# Values estimated by a neural network for known or invented materials

We ran ML-r2SCAN+rVV10 on Bi(0001) on IrO2(110) (rutile structure) (remark: this method failed a lab check) and found that its adhesion work (no more than twice the surface energy of the metal) is 0.70 J/m^2.